Estimates for ideal, clean interfaces

ML-predicted r2SCAN+rVV10 gives a lutetium(10$\bar{1}$1)/palladium monotelluride (10$\bar{1}$1) stack a work of separation W$_{sep}$ of 3.44 J/m^2.
ML-predicted r2SCAN+rVV10 gives Fm-3m Rh(111) on Pnnm Ti2Se(010) a work of separation W$_{sep}$ of 4.34 J/m^2.
ML-predicted r2SCAN+rVV10 predicts that a CaTi$_{2}$O$_{4}$(001)/FeNi$_{3}$(111) stack has a work of separation W$_{sep}$ of 2.56 J/m^2.
ML-predicted r2SCAN+rVV10 gives a molybdenum mononitride (10$\bar{1}$0)/orthorhombic cesium lead bromide (010) stack (remark: this method failed a lab check: work of separation) a work of separation W$_{sep}$ of 1.15 J/m^2.
ML-predicted r2SCAN+rVV10 predicts that a terbium(10$\bar{1}$0)/LaMg$_{3}$(100) stack has a work of separation W$_{sep}$ of 1.92 J/m^2.
ML-predicted r2SCAN+rVV10 gives a Pt$_{2}$B(0001)/iron platinum (001) stack a work of separation W$_{sep}$ of 3.9 J/m^2.
ML-predicted r2SCAN+rVV10 gives a ruthenium aluminide (100)/NiMnSb(100) stack a work of separation W$_{sep}$ of 5.31 J/m^2.
ML-predicted r2SCAN+rVV10 gives P63mc GaN(10-10) on Pmn21 Cu2MgSiSe4(110) a work of separation W$_{sep}$ of 0.74 J/m^2.
ML-predicted r2SCAN+rVV10 predicts that a zirconium monosilicide (010)/BaMoO$_{3}$(100) stack has a work of separation W$_{sep}$ of 1.83 J/m^2.
ML-predicted r2SCAN+rVV10 predicts that an indium(001)/tungsten diselenide (0001) stack (remark: this method failed a lab check: work of separation) has a work of separation W$_{sep}$ of 0.38 J/m^2.
ML-predicted r2SCAN+rVV10 gives a rhombohedral germanium telluride (11$\bar{2}$0)/magnesium cyanamide (11$\bar{2}$0) stack a work of separation W$_{sep}$ of 0.63 J/m^2.
ML-predicted r2SCAN+rVV10 predicts that F-43m CdTe(110) on Pnnm InS(010) has a work of separation W$_{sep}$ of 0.48 J/m^2.
ML-predicted r2SCAN+rVV10 gives Cu(111) on Ti-ended Ti2AlN(0001) (211 MAX structure) (remark: this method has passed no lab check, and failed one on pairs that react) a work of separation W$_{sep}$ of 4.46 J/m^2.
ML-predicted r2SCAN+rVV10 gives a V$_{6}$Si$_{5}$(110)/PtCoO$_{2}$(11$\bar{2}$0) stack a work of separation W$_{sep}$ of 3.3 J/m^2.
ML-predicted r2SCAN+rVV10 gives a Ba$_{3}$GeO(010)/barium peroxide (001) stack a work of separation W$_{sep}$ of 0.75 J/m^2.
ML-predicted r2SCAN+rVV10 predicts that a zirconium monotelluride (10$\bar{1}$1)/AlGaN$_{2}$(100) [wurtzite (11-20)] stack (remark: this method failed a lab check: work of separation) has a work of separation W$_{sep}$ of 1.9 J/m^2.
ML-predicted r2SCAN+rVV10 predicts that P21/m HfTe3(001) on C2/m ZnV2O6(10-1) (remark: this method failed a lab check: work of separation) has a work of separation W$_{sep}$ of 0.3 J/m^2.
ML-predicted r2SCAN+rVV10 gives a potassium telluride (110)/ruthenium diantimonide (110) stack a work of separation W$_{sep}$ of 0.47 J/m^2.
ML-predicted r2SCAN+rVV10 predicts that a hafnium disilicide (010)/silica(001) [P4$_{1}$2$_{1}$2] stack (remark: this method failed a lab check: work of separation) has a work of separation W$_{sep}$ of 2.98 J/m^2.
ML-predicted r2SCAN+rVV10 predicts that a LiTl(110)/titanium digermanide (111) stack has a work of separation W$_{sep}$ of 1.19 J/m^2.
ML-predicted r2SCAN+rVV10 predicts that a Ca$_{2}$AsI(0001)/PbTi$_{3}$O$_{7}$(001) stack has a work of separation W$_{sep}$ of 0.25 J/m^2.
ML-predicted r2SCAN+rVV10 gives a hexagonal lanthanum(0001)/AlInP$_{2}$(112) [zincblende (110)] stack (remark: this method failed a lab check: work of separation) a work of separation W$_{sep}$ of 2.13 J/m^2.
ML-predicted r2SCAN+rVV10 gives a calcium(111)/osmium(10$\bar{1}$0) stack a work of separation W$_{sep}$ of 3.03 J/m^2.
ML-predicted r2SCAN+rVV10 predicts that an osmium(0001)/aluminum nitride (0001)A stack (remark: this method failed a lab check: work of separation) has a work of separation W$_{sep}$ of 3.14 J/m^2.